# Neural-network predictions for materials that may not exist (not calculations)

Calculations on BaSnSiO5 [C2/c] with ML-r²SCAN yield a sum of infrared (IR) band intensities of 5927 km/mol.
Calculations on Pb6WO6(GaO3)2 [Cmcm] with ML-HSE06 yield a predicted E_g^SOC of 2.79 eV.
Calculations on NbZnPd2 [P4/mmm] with ML-r²SCAN yield a volume-specific absorption cross-section σ_abs/V of a small sphere in H₂O (700–1350 nm) of 4.12 μm²/μm³.
Calculations on Sr2Pt3AgAl4 [P-4m2] with ML-r²SCAN yield an interband imaginary permittivity ε″ at 0.75 eV of 59.
Calculations on KMnHTe [P3m1] with ML-r²SCAN + spin-orbit coupling yield a conduction-electron spin splitting of 9.3 meV.
With ML-r²SCAN, we obtain for Rb6MgO4 [Cmcm] a net magnetization of 0.000 Bohr magnetons per atom.
With ML-r²SCAN, we obtain for Ba3AuGe3 [Imm2] a Ranganathan–Ostoja-Starzewski anisotropy index of 0.41.
With ML-r²SCAN, we obtain for BaAg3Pd [I4mm] a formation energy per atom including spin-orbit coupling of -0.24 eV per atom.
Calculations on CsErTl2SnCl8 [P21] with ML-r²SCAN + spin-orbit coupling (remark: 4f levels left out) yield a r2SCAN+SOC band gap of 3.47 eV.
With ML-r²SCAN, we obtain for La3Al21CrIr3Pd15 [Imm2] a Pugh's ratio B/G of 2.22.
Calculations on Si4PS4 [I4/m] with ML-r²SCAN yield a mean imaginary part of the interband dielectric function from 800 to 2500 nm of 2.8.
Calculations on KPd4Sn2 [R-3m] with ML-r²SCAN+rVV10 yield a DOS(E_F) of 0.441 per eV per atom.
With ML-r²SCAN+rVV10 and r²SCAN, we obtain for CdMoUO6 [P-421m] an averaged LO-phonon energy E_LO of 56.8 meV.
With ML-r²SCAN, we obtain for ScSeS [C2/m] an energy of zero-point lattice vibrations of 35.7 meV atom⁻¹.
With ML-r²SCAN+U, we obtain for FrCdNi3Ag2Cl5F6 [P1] a magnetic polarization J of 0.009 T.
With ML-r²SCAN, we obtain for Sr2RhPdZn6 [R-3m] a hyperbolic window width of 0.000 eV.
Calculations on Ca12Mn9CrSb3O38 [P2/m] with ML-r²SCAN+U yield a Fermi velocity v_F (rms) of 3.27 ×10⁵ m/s.
With ML-r²SCAN, we obtain for SrY2O4 [Fd-3m] (at 300 kelvin) a phonon thermal diffusivity of 6.2 mm²/s.
Calculations on Cl on Se's site in ScSiSe3 [R-3] (in the growth that favours it most) with ML-r²SCAN+rVV10 with HSE06 band edges (remark: further charges may be stable) yield a formation energy (charge +1, Fermi level at VBM) of -0.42 eV.
With ML-r²SCAN+rVV10, we obtain for (AsBr4)(AsF6) [P4/n] a single-crystal elastic constant C33 of 24 GPa.
With ML-r²SCAN shifted to the HSE06 gap, we obtain for Na2LaNdTe4 [Cm] a 589 nm refractive index of 3.02.
With ML-r²SCAN+rVV10, we obtain for the CuZn(110)–Zr-terminated orthorhombic perovskite-type SrZrO3(010) interface (remark: this method failed a lab check) a Young's contact angle of 112 degrees.
Calculations on FeNbVN6 [Cm] with ML-r²SCAN yield a largest atomic magnetic moment of 2.60 μB.
Calculations on Y2SiSbP [Pmmn] with ML-r²SCAN+rVV10 yield a lightness (L*) of 70.7.
With ML-r²SCAN, we obtain for PrNd2IO3F2 (001) [P4/nmm] (remark: 4f levels left out) a predicted forbidden gap width at the crystal surface of 3.80 eV.
Calculations on Y3CrC3 [Cmcm] with ML-r²SCAN yield a volume scaling exponent of the magnetic moment of 2.20.
With ML-r²SCAN, we obtain for BaSrCuO3 [C2/m] a separation between the lowest conduction band and the next one of the same spin of 0.02 eV.
With ML-r²SCAN, we obtain for Fe3GaC [P1] a ρ·λ of 31.6 ×10⁻¹⁶ Ω m².
With ML-r²SCAN+rVV10 with HSE06 band edges, we obtain for NiSb(10-11) (P63/mmc) on top of TiO2(101) (I41/amd) (remark: this method failed a lab check) a Schottky barrier to the valence band of 3.36 eV.
Calculations on GaAlUO6 [P42nm] with ML-r²SCAN yield a highest transverse thin-film piezoelectric coefficient e_31,f of 0.43 C/m2.
Calculations on C9H11O3N [P1] with ML-r²SCAN+U shifted to the HSE06 gap yield a static electronic birefringence of 0.212.
With ML-r²SCAN, we obtain for BePbPtO3 [C2/m] a bandgap (r2SCAN, SOC not included) of 0.59 eV.